In place of calculations or measurements, all entries below give a machine-learned model's estimate of what the named method would yield. Some random noise has been added.

Applied to the 1NN complex of one Bi atom in place of a host O atom with interstitial H in ZrO2 (P21/c), ML-estimated HSE06 gives the binding energy (separated minus paired, all defects neutral) as 2.1 eV.
Density functional theory with ML-estimated HSE06 puts the pair binding energy (neutral charge states, negative if unbound) for one Bi atom in place of a host As atom and Na on the Ga sublattice side by side in zinc-blende GaAs at 0.55 eV.
The ML-estimated HSE06 data give the pair binding strength (energy by which the neutral pair lies below its separate neutral constituents) for a single F atom replacing Mo in the first coordination shell of the Li_Te substitutional defect in monolayer MoTe2 as 3.1 eV.
For a system consisting of the TiAl/SiGe(110) interface with an interstitial Zr atom (remark: an idealized interface), the ML-estimated r2SCAN solute segregation energy (energy with the dopant at its preferred interface site less that with it in the semiconductor) is -3.1 eV.
